C22H36FeN6O12 (space group P-1, #2) / ML-r²SCAN+rVV10 shifted to the HSE06 gap / ideal PCE at 0.5 μm absorber thickness (direct transitions only): 3.3 %